Estimates from a network trained on simulations for possibly hypothetical materials.

## In0.9375Ga0.0625P/In0.0625Ga0.9375As on InP(001)
ML-HSE06 + spin-orbit coupling results
estimated band gap E_g of In₀.₉₃₇₅Ga₀.₀₆₂₅P: 1.37 eV

## In₀.₅₆₂₅Ga₀.₄₃₇₅As/AlAs interface on a (001) InP substrate
ML-HSE06 + spin-orbit coupling results
estimated band gap E_g of In₀.₅₆₂₅Ga₀.₄₃₇₅As: 0.60 eV